Properties predicted by machine learning for materials that may not exist (not calculations)

Sn2CaPd3Bi4 (P-4m2, no. 115) by ML-r2SCAN+rVV10 -> sunlight absorbed by an opaque piece 36 %
Sr5Pd3Rh2 (I4/mmm, no. 139) by ML-DFT (r2SCAN) -> sunlight absorbed by an opaque piece 45 %
Zn2Cu2As (P4/mbm, no. 127) by ML-DFT (r2SCAN) -> sunlight absorbed by an opaque piece 29 %
La9Er3CrCu3Te6Se2 (P-3m1, no. 164) by ML-r2SCAN+rVV10 -> sunlight absorbed by an opaque piece 56 %
Mg4CuPd3 (Pmm2, no. 25) by ML-DFT (r2SCAN) -> sunlight absorbed by an opaque piece 26 %
SrCo6 (Cmcm, no. 63) by ML-DFT (r2SCAN) -> sunlight absorbed by an opaque piece 37 %
Te5AlSe (P4/mmm) by ML-DFT (r2SCAN) -> sunlight absorbed by an opaque piece 23 %
Sn2Zn4TlGe3 (P-31m) by ML-DFT (r2SCAN) -> sunlight absorbed by an opaque piece 33 %
Hf3F2O (C2/m, no. 12) by ML-DFT (r2SCAN) -> sunlight absorbed by an opaque piece 59 %
Hf3In (Pm-3n, no. 223) by ML-DFT (r2SCAN) -> sunlight absorbed by an opaque piece 38 %
ScRuAl3 (Pnma) by ML-DFT (r2SCAN) -> sunlight absorbed by an opaque piece 43 %
ScMg2Cu (I4/mmm, no. 139) by ML-DFT (r2SCAN) -> sunlight absorbed by an opaque piece 34 %
Zr2CrAs2 (P-3m1) by ML-DFT (r2SCAN) -> sunlight absorbed by an opaque piece 49 %
NiSb4IrPdPt3 (Cm) by ML-DFT (r2SCAN) -> sunlight absorbed by an opaque piece 39 %
ZrNi3Si8 (P4/mmm) by ML-DFT (r2SCAN) -> sunlight absorbed by an opaque piece 43 %
Ge2HfZn3 (P4/mmm, no. 123) by ML-DFT (r2SCAN) -> sunlight absorbed by an opaque piece 38 %